compound & method & remark & n-type Schottky barrier [eV] \\
\hline
tetragonal Ti$_3$Ge(101)/orthorhombic Cd$_2$GeAs$_4$(001) contact & ML-r2SCAN+rVV10 with HSE06 band edges & this method failed a lab check & 0.59 \\